According to an ML model of a learned potential, As22Sb78 glass has a specific mass of 5.74 g cm⁻³. At the ML-HSE level, Hg2Zn2OF6 (space group No. 227) shows an optical dielectric constant of 3.07. At the ML-r²SCAN level, Sr2La2Sc3CdRhO12 (space group No. 74) shows a rigidity modulus of 68 GPa. According to ML-r2SCAN+rVV10, orthorhombic Si2N2O (110) grown on cubic NaCl (110) (remark: this method failed a lab check) has an interfacial work of separation of 1.02 J m-2. At the ML-r2SCAN+U level, CuFe4O5 (space group No. 12) shows a ΔH_f of -1.34 eV atom⁻¹. At the ML-r2SCAN+rVV10 level, monoclinic ZnSiO3 (110) grown on Nb2O5 (001) [P21/m] (remark: this method failed a lab check) shows an interfacial work of separation of 0.70 J m-2. At the ML-HSE level, a Hf-site vacancy (V_Hf) in K3Hf4Tl3In2GeTe15 (space group No. 15) (remark: further charges may be stable) shows an acceptor ionization energy (0/−1) of 0.32 eV. According to ML-r2SCAN+rVV10, Mg and Zn on each other's sites in ordered Mg0.5Zn0.5Te (space group No. 31) (charge: 0) has a swap energy ΔE_swap for two nearby atoms of -0.06 eV. According to ML-r2SCAN+rVV10 with HSE06 band edges, the hexagonal Ta4AlC3 (0001)/cubic MgS (100) interface (remark: this method failed a lab check) has an electron Schottky barrier of 0.23 eV. According to ML-r2SCAN+rVV10, C5H7Cl3N2 (space group No. 5) has an electron effective mass of 4.6 mₑ. At the ML model of a dielectric-dependent hybrid + SOC level, the La0.5Y0.5Al0.75Sc0.25O3/PbZr0.25Ti0.75O3 heterojunction, strained to Sr0.5Pb0.5Sn0.75Ti0.25O3 (001) (remark: this method failed a lab check) shows a valence band offset (La0.5Y0.5Al0.75Sc0.25O3 relative to PbZr0.25Ti0.75O3) of -1.04 eV. According to ML-r2SCAN+rVV10 with HSE06 band edges, Ir (111) on top of SrO-ended SrTiO3 (001) (cubic perovskite type) has an electron Schottky barrier of 1.84 eV.